# Predictions of a model fitted to DFT for materials that may not exist (not calculations)

Crystal; Theory; Remark; Barrier height Φ_Bn [eV]
cubic GaN(100) with a Sn(110) overlayer; ML-r2SCAN+rVV10 with HSE06 band edges; this method failed a lab check; 0.80